Crystal; Symmetry; Functional; Result
GaHf2Zn3; Pmm2, no. 25; ML-r2SCAN; predicted E_gap with SO coupling 0.00 eV
La5NO2Se4; P21, no. 4; ML-r2SCAN; frequency of the highest longitudinal optical (LO) mode at the Γ point 522 1/cm